Estimates from a network trained on simulations (not simulated directly)

When Na2RbNpTe4 [P2/m, monoclinic] is calculated with ML-r2SCAN+rVV10, the hole effective mass m_h* is 1.94 m0.
We ran ML-r2SCAN, quasi-harmonic to first order on HfCoGe [P-62m, hexagonal] and found that its mean linear thermal expansion coefficient at 300 K from r2SCAN is 9.3 ppm/K.
We ran ML-HSE06 + spin-orbit coupling on the GaAsSb (Sb fraction 0.375)/InAsP (P fraction 0.5) heterojunction on a (001) GaAs substrate (remark: this method failed a lab check) and found that its hole barrier from the first layer into the second layer is 0.47 eV.
When Sn3(PO4)2 [P21/c] is calculated with ML-r2SCAN, the electronic dielectric constant is 3.36.